Compound	Space group	Functional	Imaginary part of the dielectric constant due to interband transitions at 1.25 eV
Sr2Cu3Al5	Ibam	ML-r²SCAN	23.9
Ba3Si2Bi7	Cmmm	ML-r2SCAN+rVV10	27.7
SrMgZn3Ag25	Imm2	ML-r²SCAN	20.4
ordered ScRhGa0.5Al1.5	Cm	ML-r²SCAN	24.4
Yb27UTi3Tl3	P4/mmm	ML-r²SCAN	32.1
LiCa3Zn4Ni2	P4/nmm	ML-r²SCAN	21.9
Mn5Al4	C2/m	ML-r²SCAN	29.9
Y2Au3C	Cm	ML-r²SCAN	23.4
Ra2ZnGa3SnPt3	R-3m	ML-r²SCAN	26.1
Ti5C4N	C2/m	ML-r²SCAN	11.6
Zr3Ni7Ti2	R-3m	ML-r²SCAN	39.5
NiWIr6	P-6m2	ML-r²SCAN	45.6
Sc5Pt2As	I4/mcm	ML-r²SCAN	29.6
Nd3Mg4Co4	Immm	ML-r²SCAN	35.4
Hf6CoPt2	P-62m	ML-r²SCAN	31.7
Ba2CaPt4Sn3	P-4m2	ML-r²SCAN	20.4